Machine-learning estimates, not calculations

w-AlN, interstitial K next to interstitial Li; estimated HSE06 (remark: shallow levels aren't counted); transition level above valence band (+2/0) 4.67 eV
cubic BAs, complex of Li replacing a B atom and Si replacing an As atom; ML-estimated HSE06 (remark: shallow levels aren't counted); ε(-1/-2) − E_V 1.22 eV
α-quartz SiO2, Fe_i interstitial beside Ba at a Si site; estimated HSE06 (remark: shallow levels aren't counted); ε(+2/+1) − E_V 0.73 eV
monoclinic HfO2 (P21/c), P in place of one Hf atom next to Te replacing an O atom; estimated HSE06 (remark: shallow levels aren't counted); (+3/+1) level measured from the valence band maximum 1.79 eV
4H-SiC, Te occupying one C site and substitutional Ni on the C site side by side; ML-HSE06 (remark: shallow levels aren't counted); transition level above valence band (+3/+2) 0.47 eV
bixbyite In2O3, O interstitial as a nearest neighbour of a vacancy left by a missing In atom; ML-predicted HSE06 (remark: shallow levels aren't counted); transition level above valence band (+1/0) 1.52 eV
tetragonal SrTiO3, Re substituting for Ti next to Ta replacing a Ti atom; ML-predicted HSE06 (remark: shallow levels aren't counted); ε(+3/+2) − E_V 2.52 eV
HfZrO4 (Pc), nearest-neighbor pair of a F_i interstitial and Mn substituting for Hf, an ordered alloy; estimated HSE06 (remark: shallow levels aren't counted); ε(-1/-2) − E_V 2.08 eV